Surrogate-model predictions

zinc-blende gallium arsenide, As–Be complex (As_Ga–Be_Ga) by estimated DFT-HSE06 → binding energy of the complex for As_Ga[0] + Be_Ga[-1] -> (As_Ga-Be_Ga)[-1] (energy released on pairing) 0.07 eV
zinc-blende indium phosphide, Si–Mn complex (Si_In–Mn_i) by ML-estimated DFT-HSE06 → binding energy of the complex for Fermi level at the valence band maximum (energy released on pairing) -0.58 eV
rock-salt magnesium oxide, C–Ge complex (C_Mg–Ge_Mg) by ML-estimated DFT-HSE06 (remark: shallow levels aren't counted) → trap level E_t − E_v (+2/+1) 3.88 eV
rutile TiO2 (P42/mnm), Ge on Ti's site next to interstitial H by surrogate DFT-HSE06 → binding energy of the complex for neutral pair from neutral constituents (energy released on pairing) -0.01 eV
HfO2 (Pca21), Na on Hf's site next to Ta on Hf's site by ML-predicted DFT-HSE06 (remark: shallow levels aren't counted) → trap level E_t − E_v (-2/-3) 5.22 eV
germanium dioxide (P3_121, trigonal), W interstitial migration, α-quartz, net charge +4 by ML-estimated DFT-HSE06 → migration barrier 1.71 eV
4H-silicon carbide (P6_3mc, hexagonal), Bi–S complex (Bi_Si–S_C) by ML-DFT-HSE06 (remark: shallow levels aren't counted) → trap level E_t − E_v (+1/0) 2.76 eV
diamond-cubic Ge (Fd-3m), B on Ge's site next to interstitial F by estimated DFT-HSE06 → binding energy of the complex for B_Ge[-1] + F_i[+1] -> (B_Ge-F_i)[0] (energy released on pairing) 0.72 eV
sapphire (alumina), Be–Na complex (Be_i–Na_i) by surrogate DFT-HSE06 → binding energy of the complex for neutral pair from neutral constituents (energy released on pairing) 0.83 eV
wurtzite GaN (P63mc), Be on Ga's site next to interstitial Cr by ML-predicted DFT-HSE06 (remark: shallow levels aren't counted) → trap depth E_c − E_t (+1/0) 0.79 eV
rutile SnO2 (P42/mnm), Sb on Sn's site next to Sn on O's site by ML-estimated DFT-HSE06 → binding energy of the complex for Sb_Sn[+1] + Sn_O[+1] -> (Sb_Sn-Sn_O)[+2] (energy released on pairing) 0.1 eV
beta-gallium oxide (C2/m, monoclinic), Be–Ni complex (Be_Ga–Ni_i) by ML-estimated DFT-HSE06 (remark: shallow levels aren't counted) → trap level E_t − E_v (+2/+1) 0.21 eV
alpha-SnO (P4/nmm), Ga on O's site next to Zr on Sn's site by ML-DFT-HSE06 (remark: shallow levels aren't counted) → trap depth E_c − E_t (+1/-1) 0.05 eV
bixbyite In2O3 (Ia-3), S on O's site next to Si on O's site by ML-predicted DFT-HSE06 (remark: shallow levels aren't counted) → trap level E_t − E_v (+8/+6) 0.51 eV
h-boron nitride (P6_3/mmc, hexagonal), Cl replacing N adjacent to interstitial vanadium by surrogate DFT-HSE06 → binding energy of the complex for Cl_N[0] + vanadium_i[+1] -> (Cl_N-vanadium_i)[+1] (energy released on pairing) 2.18 eV
zinc-blende ZnS, Hf–Li complex (Hf_Zn–Li_Zn) by ML-DFT-HSE06 → binding energy of the complex for Fermi level at the valence band maximum (energy released on pairing) 0.92 eV